Properties predicted by machine learning for real and hypothetical materials (not calculations).

Crystal, Symmetry, Theory, Remark, Result
Ru2Be3Br12Cl2, P1, ML-HSE06, -, ε_∞ 4.19
PdZr2C, R-3m, ML-r2SCAN, -, G 55 GPa
orthorhombic SiS2(010) covered by B2 TbZn(110), -, ML-r²SCAN+rVV10 with HSE06 band edges, this method failed a lab check; 4f levels left out, Φ_Bn 1.20 eV
Y2RaO2, I4/mmm, ML-r2SCAN, -, plasma energy 1.90 eV
BaSrMgGa, C2/m, ML-r2SCAN, -, plasma energy 2.15 eV
"YScO3/NaTaO3 interface, pseudomorphic on LaAlO3(001)", -, an ML model of a dielectric-dependent hybrid + spin-orbit coupling, this method failed a lab check, conduction band offset of NaTaO3 with respect to YScO3 -2.67 eV
RhHf6P2, P-62m, ML-r2SCAN, -, estimated E_gap 0.00 eV
MgCd4S5, I-4m2, "ML-HSE06 with spin-orbit coupling where it matters, averaged at 300 K, over all directions", -, average effective mass of holes with the HSE06 hybrid functional 1.08 m0
tetragonal ZnCN2(110)/cubic Si(111) stack, -, ML-r²SCAN+rVV10 with HSE06 band edges, -, valence band offset of ZnCN2 with respect to Si -2.24 eV
CsH3V2O6, P-1, ML-r2SCAN, -, ε_∞ 3.35
RbBC3CuF9, P2_13, ML-r2SCAN, -, estimated E_gap 4.86 eV
Pt4MnHgSe8, F-43m, ML-r2SCAN, -, effective mass (holes) 1.72 m0